Lu3ScAg4Te8 (space group P-421m), neutral silver vacancy, Ag-rich / ML-r2SCAN+rVV10 / formation energy 0.28 eV